Output of a DFT surrogate

Task: estimate the ML-r2SCAN with HSE06 band edges result for interstitial La in LaTaO4 [I41/a] (in the growth that favours it most) (remark: further charges may be stable).
Answer: formation energy with Fermi level at valence band top (charge +2) -2.19 eV

Q: What does ML-r2SCAN shifted to the HSE06 gap give for Rb2KSnOF5 [I4mm]?
A: The predicted onset above band gap is 0.268 eV.

Q: What does ML-r2SCAN+U give for CeVF6 [C2/m]?
A: The Curie Weiss temperature is 9 K.

Q: What does ML-HSE06 give for K2ZnGe2Se6 [Cc]?
A: The predicted band gap with spin-orbit coupling is 2.56 eV.